Output of a DFT surrogate (not calculations)

ML-r2SCAN+rVV10 with HSE06 band edges predicts that P-3m1 BaMg2Bi2(0001) on P41212 TeO2(100) has a VBM of BaMg2Bi2 relative to TeO2 of 3.1 eV.
an ML model of a dielectric-dependent hybrid with spin–orbit coupling predicts that a BaTiO3/NaTa0.25Nb0.75O3 heterostructure grown on YInO3(001) (remark: this method failed a lab check) has a VBM of BaTiO3 relative to NaTa0.25Nb0.75O3 of 0.2 eV.
ML-r2SCAN+rVV10 gives amorphous NbHfOx (Nb:Hf = 86:14) (remark: a learned potential made the glass) a density (d) of 4.7 g/cc.
ML-r2SCAN+rVV10 gives a graphite contact to 1L-BiOBr an unrelaxed work of separation W_sep of 0.3 J/m².
ML-r2SCAN+U+rVV10 predicts that Cr2BrF3 (Pm) has a m_h* of 4 m_0.
ML-HSE06 hybrid DFT gives Ni2Fe6Sc3Ge2O18 (R-3) an estimated electronic band gap of 1.2 eV.
ML-r2SCANh gives BiGa2O6As (C2/c) a static k value of 14.
ML-r2SCAN meta-GGA gives the yttrium rhodium silicide YRh3Si7 (R-3c) (remark: without LO-TO splitting) a top zone-centre optical mode of 449 1/cm.
ML-r2SCAN+rVV10 predicts that GaSiAsS (P3m1) (remark: without LO-TO splitting) has a top zone-centre optical mode of 464 1/cm.
ML-G0W0 with spin-orbit coupling predicts that the sodium zinc antimonide NaZnSb (Pbca) has an estimated electronic band gap of 0.9 eV.
ML-r2SCAN+rVV10 predicts that the (100) surface of LiAg2Si2 (C2/m) has an E_surf of 0.9 J/m².
ML-r2SCAN+rVV10 predicts that C16H40As2B2Se6 (P-1) has an estimated electronic band gap of 2.7 eV.